Properties predicted by machine learning (not calculations)

Calculations on Al3MnY2 (R-3m) with ML-DFT-r2SCAN yield a K0 of 80 GPa.
With ML-DFT-r2SCAN, we obtain for IrSiTa10W8 (P4/mmm) a K0 of 261 GPa.
With ML-DFT-r2SCAN, we obtain for PdPtZn4 (C2/m) a K0 of 148 GPa.
Calculations on K3TiGeBrO4 (Pnma) with ML-DFT-r2SCAN yield a K0 of 27.8 GPa.